Learned estimates of DFT results for possibly hypothetical materials (not first-principles results)

ML-r2SCAN+rVV10 gives Fe(110) bonded to B-terminated ReB₂(0001) (remark: this method failed a lab check) a work of separation (WoS) of 4.22 J/m².
ML-r2SCAN+rVV10 predicts that Al(111) bonded to diamond-type C(001) (remark: this method failed a lab check) has a work of separation (WoS) of 3.07 J/m².
ML-r2SCAN+rVV10 predicts that Ir(111) bonded to TiSi-terminated Ti₅Si₃(0001) (remark: this method failed a lab check) has a work of separation (WoS) of 5.00 J/m².
ML-r2SCAN+rVV10 gives Pb(001) bonded to NaCl(001) (remark: this method failed a lab check) a work of separation (WoS) of 0.22 J/m².
ML-r2SCAN+rVV10 gives Ag(001) on Ta2Si(112) (CuAl2 structure) (remark: this method failed a lab check) a work of separation (WoS) of 2.60 J/m².
ML-r2SCAN+rVV10 predicts that Na(110) bonded to Ti₂N(110) (remark: this method failed a lab check) has a work of separation (WoS) of 1.21 J/m².
ML-r2SCAN+rVV10 predicts that Pb(001) bonded to Al-terminated LiAlO₂(101) (remark: this method failed a lab check) has a work of separation (WoS) of 0.59 J/m².
ML-r2SCAN+rVV10 predicts that Ru(0001) on Nb-ended Nb2AlC(0001) (211 MAX structure) (remark: this method failed a lab check) has a work of separation (WoS) of 5.89 J/m².
ML-r2SCAN+rVV10 gives Zn(0001) on KBr(001) (rock salt structure) (remark: this method failed a lab check) a work of separation (WoS) of 0.31 J/m².
ML-r2SCAN+rVV10 gives Pt(111) bonded to NaCl(001) (remark: this method failed a lab check) a work of separation (WoS) of 0.52 J/m².
ML-r2SCAN+rVV10 predicts that Co(0001) bonded to MoC(101̄1) (remark: this method failed a lab check) has a work of separation (WoS) of 3.94 J/m².
ML-r2SCAN+rVV10 predicts that Pt(001) bonded to MoSi-terminated Mo₃Si(001) (remark: this method failed a lab check) has a work of separation (WoS) of 4.99 J/m².
ML-r2SCAN+rVV10 gives Co(0001) on Zr-ended SrZrO3(101) (orthorhombic perovskite structure) (remark: this method failed a lab check) a work of separation (WoS) of 1.51 J/m².
ML-r2SCAN+rVV10 predicts that Ti(0001) bonded to TiO2-terminated BaTiO₃(001) (remark: this method failed a lab check) has a work of separation (WoS) of 3.54 J/m².
ML-r2SCAN+rVV10 predicts that Ag(111) bonded to TiSi-terminated Ti₅Si₃(0001) (remark: this method failed a lab check) has a work of separation (WoS) of 2.22 J/m².
ML-r2SCAN+rVV10 gives TiAl(101) on NaTaO3(001) (orthorhombic perovskite structure) (remark: this method failed a lab check) a work of separation (WoS) of 1.79 J/m².
ML-r2SCAN+rVV10 gives Rh(111) bonded to ε-TaN-type TaN(112̄0) (remark: this method failed a lab check) a work of separation (WoS) of 3.01 J/m².
ML-r2SCAN+rVV10 predicts that Ag(111) bonded to B-terminated ScB₂(112̄1) (remark: this method failed a lab check) has a work of separation (WoS) of 2.49 J/m².
ML-r2SCAN+rVV10 predicts that Ag(111) bonded to Si-terminated La₂SiO₅(010) (remark: this method failed a lab check) has a work of separation (WoS) of 0.64 J/m².
ML-r2SCAN+rVV10 gives Sr(111) on MgAl2O4(001) (spinel structure) (remark: this method failed a lab check) a work of separation (WoS) of 0.58 J/m².
ML-r2SCAN+rVV10 predicts that Pd(001) on Nb-ended NbB2(0001) (aluminium diboride structure) (remark: this method failed a lab check) has a work of separation (WoS) of 5.57 J/m².
ML-r2SCAN+rVV10 gives Pt₃Sn(111) bonded to C49-type TiSi₂(001) (remark: this method failed a lab check) a work of separation (WoS) of 3.52 J/m².
ML-r2SCAN+rVV10 predicts that Sb(0001) bonded to Ca-terminated CaZrO₃(010) (remark: this method failed a lab check) has a work of separation (WoS) of 0.37 J/m².
ML-r2SCAN+rVV10 predicts that Sr(111) on Mg-ended KMgF3(001) (cubic perovskite structure) (remark: this method failed a lab check) has a work of separation (WoS) of 0.50 J/m².
ML-r2SCAN+rVV10 predicts that Cu(111) on Sr-ended SrZrO3(010) (orthorhombic perovskite structure) (remark: this method failed a lab check) has a work of separation (WoS) of 0.93 J/m².
ML-r2SCAN+rVV10 gives Cu(111) on CaZrO3(001) (orthorhombic perovskite structure) (remark: this method failed a lab check) a work of separation (WoS) of 1.10 J/m².
ML-r2SCAN+rVV10 predicts that Ta(110) bonded to MoB₂(011̄2) (remark: this method failed a lab check) has a work of separation (WoS) of 4.78 J/m².
ML-r2SCAN+rVV10 gives Ir(111) on B-ended NbB2(0001) (aluminium diboride structure) (remark: this method failed a lab check) a work of separation (WoS) of 4.31 J/m².
ML-r2SCAN+rVV10 gives AgMg(110) bonded to Re-terminated ReB₂(0001) (remark: this method failed a lab check) a work of separation (WoS) of 2.95 J/m².
ML-r2SCAN+rVV10 gives Ag(001) bonded to Si-terminated V₃Si(111) (remark: this method failed a lab check) a work of separation (WoS) of 2.43 J/m².
ML-r2SCAN+rVV10 gives Ni(001) on TiSi2(010) (C49 structure) (remark: this method failed a lab check) a work of separation (WoS) of 4.44 J/m².
ML-r2SCAN+rVV10 predicts that Fe(110) bonded to YB₆(111) (remark: this method failed a lab check) has a work of separation (WoS) of 3.11 J/m².